P6_422 TaSi2(0001)/Pm-3m BaZrO3(100), coincidence cell 2 by ML-r2SCAN+rVV10 with HSE06 band edges (remark: this method failed a lab check) => p-type Schottky barrier height 3.53 eV
cubic BaSiTe3 in Pm-3m, #221, at 300 kelvin by ML-r2SCAN => lattice contribution to the thermal conductivity with 100 nm grains 0.95 W m⁻¹ K⁻¹
trigonal Mg2SrF6 in P-31m, #162 by ML-r2SCAN+U => widest phononic band gap 11 1/cm
hexagonal Sc3PdAs3Zn2 in P-62m, #189 by ML-r2SCAN => daylight transmission at 10 nm thickness 26.9 %
cubic PdMoHf2 in Fm-3m, #225 by ML-r2SCAN => Poisson's ratio 0.303
tetragonal V6LuSi2C4 in P4/mmm, #123 by ML-r2SCAN => J_s 0.016 T
triclinic TcTi2Sr3O9 in P-1, #2 by ML-r2SCAN+U => Debye velocity 4.81 km s⁻¹
LiPt2S3 in P-3m1 by ML-r2SCAN => energy separation ΔE to the next valence band 0.090 eV
monoclinic BaNiSe2O8 in C2/m, #12 by ML-r2SCAN+U and HSE06 => refractive index n 1.70
Li9Zn4Ag10F27 in Cm by ML-r2SCAN => vibrational free energy at 298 K 0 meV/atom
orthorhombic Ho3SbP2 in Immm, #71 by ML-r2SCAN+rVV10 => Poisson's ratio 0.228
orthorhombic Zn16Mg32Hf3Ca21 in Pmmn, #59 by ML-r2SCAN => modulus of elasticity in tension 54 GPa